Surrogate-model predictions for materials that may not exist (not simulated directly)

ML-DD-RSH-CAM predicts that the point defect C_P in tetragonal AgIn3P2Se2 in P-4m2 (remark: further charges may be stable) has an acceptor ionization energy (−1/0) of 0.07 eV.
ML-DD-RSH-CAM gives Li on Mg's site in Mg2Te3O8 in C2/c (remark: further charges may be stable) an acceptor ionization energy (−1/0) of 1.45 eV.
ML-HSE06 predicts that W on Nb's site in Ba2InNbO6 in Fm-3m (remark: further charges may be stable) has an acceptor ionization energy (−1/0) of 4.43 eV.
ML-r²SCAN+rVV10 with HSE06 band edges predicts that N on S's site in YSc7Ge4S20 in P-4 (remark: further charges may be stable) has an acceptor ionization energy (−1/0) of 0.44 eV.
ML-DD-RSH-CAM predicts that the point defect Li_Ca in orthorhombic dicalcium stannate in Pbam (remark: further charges may be stable) has an acceptor ionization energy (−1/0) of 2.15 eV.
ML-HSE06 gives the point defect F_i in hexagonal F24InLa7 in P63/mmc (remark: further charges may be stable) an acceptor ionization energy (−1/0) of 1.69 eV.
ML-HSE06 gives the point defect V_P in orthorhombic AsMgPSn in I212121 (remark: further charges may be stable) an acceptor ionization energy (−1/0) of 0.95 eV.
ML-HSE06 gives the point defect Mg_In in rhombohedral CdInPSe in R3m (remark: further charges may be stable) an acceptor ionization energy (−1/0) of 0.03 eV.
ML-r²SCAN+rVV10 with HSE06 band edges gives the point defect P_S in monoclinic S2SrTe in Pm (remark: further charges may be stable) an acceptor ionization energy (−1/0) of 0.33 eV.
ML-HSE06 gives the point defect Ni_Hf in orthorhombic hafnium dioxide in Pnma (remark: further charges may be stable) an acceptor ionization energy (−1/0) of 0.80 eV.
ML-HSE06 gives the point defect Li_Ca in rhombohedral B2CaGeO6 in R-3 (remark: further charges may be stable) an acceptor ionization energy (−1/0) of 0.91 eV.
ML-HSE06 predicts that the point defect H_i in scheelite-type calcium tungsten oxide (remark: further charges may be stable) has an acceptor ionization energy (−1/0) of 4.70 eV.
ML-HSE06 gives the point defect In_Be in tetragonal ordered BeTe0.75Se0.25 in P-4m2 (remark: further charges may be stable) an acceptor ionization energy (−1/0) of 2.21 eV.
ML-DD-RSH-CAM predicts that F on S's site in CuBe2BS4 in P-42m (remark: further charges may be stable) has an acceptor ionization energy (−1/0) of 3.00 eV.
ML-HSE06 gives substitutional vanadium on the Hf site in monoclinic Hf3N2O3 in Cm (remark: further charges may be stable) an acceptor ionization energy (−1/0) of 1.90 eV.
ML-HSE06 gives Be on Ge's site in BeZnGe2As4 in I-4 (remark: further charges may be stable) an acceptor ionization energy (−1/0) of 0.03 eV.
ML-HSE06 predicts that the point defect N_Te in orthorhombic ordered CaTe0.75S0.25 in Pmn21 (remark: further charges may be stable) has an acceptor ionization energy (−1/0) of 0.84 eV.
ML-DD-RSH-CAM gives the point defect La_Na in monoclinic InNa2S4Tl in P2/m (remark: further charges may be stable) an acceptor ionization energy (−1/0) of 2.31 eV.
ML-r²SCAN+rVV10 with HSE06 band edges gives the point defect V_Se in orthorhombic KMg2Se4Ti in Ama2 (remark: further charges may be stable) an acceptor ionization energy (−1/0) of 1.88 eV.
ML-r²SCAN with HSE06 band edges predicts that substitutional vanadium on the La site in Ruddlesden–Popper BaIn2La2O7 (remark: further charges may be stable) has an acceptor ionization energy (−1/0) of 3.38 eV.
ML-r²SCAN with HSE06 band edges predicts that the point defect Br_O in cubic magnesium orthogermanate in Fd-3m (remark: further charges may be stable) has an acceptor ionization energy (−1/0) of 4.71 eV.
ML-DD-RSH-CAM gives the point defect O_In in orthorhombic FeInO3 in Cmc21 (remark: further charges may be stable) an acceptor ionization energy (−1/0) of 2.54 eV.
ML-HSE06 gives the point defect Tb_Cd in cubic Be3CdS4 in P-43m (remark: further charges may be stable; 4f levels left out) an acceptor ionization energy (−1/0) of 3.75 eV.
ML-r²SCAN with HSE06 band edges predicts that Sb on Sr's site in TlSrHfSbO6 in F-43m (remark: further charges may be stable) has an acceptor ionization energy (−1/0) of 2.35 eV.